# Properties predicted by machine learning for known or invented materials (not simulated directly)

We ran ML-DFT (r2SCAN) on an amorphous SiO2/HfO2 stack with an oxide layer whose cations are 50% boron and 50% thorium (remark: a learned potential made the glass; this method failed a lab check; the HfO2 is largely crystalline) and found that its Vth shift is -0.33 V.
We ran ML-r2SCAN with HSE06 band edges on Y at the Ba position (Y_Ba) in BaZnO2 in P3121 (remark: further charges may be stable) and found that its (-1/0) thermodynamic transition level above the valence band edge is 3.9 eV.
We ran ML-r2SCAN+rVV10 on cubic CaF2(111)/tetragonal PrSF(001) (remark: this method failed a lab check) and found that its interface separation energy is 0.7 J m⁻².
We ran ML-r2SCAN+rVV10 on Ra2Cu2NpSe5 in C2/m and found that its valence-band hole effective mass is 1.1 mₑ.
When Hf4Sc2Ti4Al16Fe9 in Pmmm is calculated with ML-DFT-PBEsol, the ΔEf is -0.5 eV atom⁻¹.
When LiGdAlBiO6 in R-3 is calculated with ML-DFT (r2SCAN), the compression modulus is 136 GPa.
When MgSi4N2H4Br2 in Imma is calculated with ML-r2SCAN+rVV10, the valence-band hole effective mass is 1.1 mₑ.
We ran ML-r2SCAN+rVV10 on Ra2Ca2GdTi2V3O10 in P1 and found that its predicted band gap is 0.2 eV.